CuGa7TaZn (space group #148) was studied in ML-r²SCAN, where its ε′(633 nm) equals -9.3.
Within ML-r²SCAN, CuInLaPt (space group #187) is found to have an ε′(633 nm) of -3.7.
BaMg4Mn2Pd2Ra (space group #12) was studied in ML-r²SCAN, where its ε′(633 nm) equals -7.4.
Within ML-r²SCAN+rVV10, Bi8CuZr4 (space group #216) is found to have an ε′(633 nm) of 4.8.
Within ML-r²SCAN+rVV10, BiCaCo (space group #186) is found to have an ε′(633 nm) of 8.7.
Ni2Nb (space group C2/m) was studied in ML-r²SCAN, where its ε′(633 nm) equals 10.0.
CaSc2Fe (space group P4/mmm) was studied in ML-r²SCAN, where its ε′(633 nm) equals -2.9.
Pt4Si12Sr (space group #204) was studied in ML-r²SCAN, where its ε′(633 nm) equals -3.1.
Au2Hf9In5Ti2Y3 (space group #47) was studied in ML-r²SCAN, where its ε′(633 nm) equals -2.5.
Pd12SrTi3 (space group #123) was studied in ML-r²SCAN, where its ε′(633 nm) equals 2.2.
CaRh2TiZn (space group #44) was studied in ML-r²SCAN, where its ε′(633 nm) equals 3.5.
Within ML-r²SCAN, Ba8Mg5Ga4Ni3 (space group Pm) is found to have an ε′(633 nm) of -3.8.